Machine-learning estimates for possibly hypothetical materials (not first-principles results).

We ran ML-r²SCAN+rVV10 with HSE06 band edges on cubic Ir(100)/triclinic Te3SeO8(001) (remark: this method failed a lab check) and found that its n-type Schottky barrier is 1.94 eV.
We ran ML-r2SCAN meta-GGA on AgGaO(SeO4) [C2/c] and found that its B_0 is 90 GPa.